Estimated by a model fitted to DFT

Within ML-predicted r2SCAN+rVV10, a film of ZnGa2Te4 (100) [I-4] on KZnF3 (100) [Pm-3m] is found to have an interface separation energy of 0.25 J m⁻².
a film of ZnAl2O4 (100) [Fd-3m] on CaS (100) [Fm-3m] was studied in ML-predicted r2SCAN+rVV10, where its interface separation energy equals 1.51 J m⁻².
Within ML-predicted r2SCAN+rVV10, I4/m Ti5Se4(100) on Pnma Rb2ZnCl4(001) (remark: this method failed a lab check: work of separation) is found to have an interface separation energy of 0.49 J m⁻².
the interface between Hf (0001) and VSi2 (0001) (C40 type) was studied in ML-predicted r2SCAN+rVV10 (remark: this method has passed no lab check, and failed one on pairs that react), where its work of interfacial separation per unit area equals 4.41 J m⁻².
a film of Sc5Si3 (0001) [P6_3/mcm] on Rb2O (111) [Fm-3m] was studied in ML-predicted r2SCAN+rVV10 (remark: this method failed a lab check: work of separation), where its interface separation energy equals 1.77 J m⁻².
Fd-3m SrPd2(111) on C2/m NbAs2(001) was studied in ML-predicted r2SCAN+rVV10, where its interface separation energy equals 2.65 J m⁻².
a film of YCu5 (0001) [P6/mmm] on BaMoO3 (111) [Pm-3m] was studied in ML-predicted r2SCAN+rVV10, where its interface separation energy equals 2.45 J m⁻².
Within ML-predicted r2SCAN+rVV10, the interface between AgMg (110) and Sn-terminated CaSnO3 (010) (orthorhombic perovskite type) (remark: this method failed a lab check: a work of adhesion's change between two substrates) is found to have a work of interfacial separation per unit area of 2.08 J m⁻².
Within ML-predicted r2SCAN+rVV10, a film of Hf5Ge3 (10-11) [P6_3/mcm] on GeSe (100) [Pnma] (remark: this method failed a lab check: work of separation) is found to have an interface separation energy of 2.16 J m⁻².
Within ML-predicted r2SCAN+rVV10, a film of AlSb (100) [F-43m] on KLaS2 (10-14) [R-3m] is found to have an interface separation energy of 0.8 J m⁻².
a film of GaBO3 (10-11) [R-3c] on RuSi (100) [P2_13] was studied in ML-predicted r2SCAN+rVV10, where its interface separation energy equals 1.42 J m⁻².
a film of CuAl (001) [C2/m] on ScSb (100) [Fm-3m] was studied in ML-predicted r2SCAN+rVV10, where its interface separation energy equals 1.98 J m⁻².
a film of NbO (100) [Pm-3m] on Mg (10-11) [P6_3/mmc] was studied in ML-predicted r2SCAN+rVV10, where its interface separation energy equals 2.25 J m⁻².
a film of TiGa3 (101) [I4/mmm] on W (110) [Pm-3n] was studied in ML-predicted r2SCAN+rVV10, where its interface separation energy equals 4.99 J m⁻².
a film of InGaP2 (100) [P-4m2] [zincblende (110)] on LiC (011) [Immm] was studied in ML-predicted r2SCAN+rVV10, where its interface separation energy equals 0.55 J m⁻².
a film of TaMoN (001) [P4/nmm] on KCl (110) [Fm-3m] was studied in ML-predicted r2SCAN+rVV10 (remark: this method failed a lab check: work of separation), where its interface separation energy equals 0.54 J m⁻².
a film of Nb3B2 (100) [P4/mbm] on Y3Ge5 (001) [Fdd2] was studied in ML-predicted r2SCAN+rVV10, where its interface separation energy equals 3.4 J m⁻².
a film of Y2BiO2 (001) [I4/mmm] on LaZn (111) [Pm-3m] was studied in ML-predicted r2SCAN+rVV10, where its interface separation energy equals 2.08 J m⁻².
Within ML-predicted r2SCAN+rVV10, a film of BaMg2As2 (0001) [P-3m1] on CaTe (100) [Fm-3m] is found to have an interface separation energy of 0.49 J m⁻².
Within ML-predicted r2SCAN+rVV10, a film of ScGe (111) [Cmcm] on Sr2Sn (100) [Pnma] (remark: this method failed a lab check: work of separation) is found to have an interface separation energy of 0.99 J m⁻².
K(110) on BeAl2O4(100) (olivine structure) was studied in ML-predicted r2SCAN+rVV10 (remark: this method failed a lab check: a work of adhesion's change between two substrates), where its work of interfacial separation per unit area equals 1.03 J m⁻².
a film of PrCd (110) [Pm-3m] on SiO2 (01-11) [P3_221] was studied in ML-predicted r2SCAN+rVV10 (remark: this method failed a lab check: work of separation), where its interface separation energy equals 1.82 J m⁻².
Within ML-predicted r2SCAN+rVV10, P63/mcm Zr5Ge3(10-10) on Cmcm ZrGe2(021) is found to have an interface separation energy of 2.92 J m⁻².
Within ML-predicted r2SCAN+rVV10, a film of Co (111) [Fm-3m] on Ga2O3 (100) [C2/m] (remark: this method failed a lab check: work of separation) is found to have an interface separation energy of 1.02 J m⁻².